CaLaMnO6Ta (space group No. 7) by ML-r²SCAN+U and HSE06 => hydrostatic charge coefficient dh (absolute value) 0.77 pC/N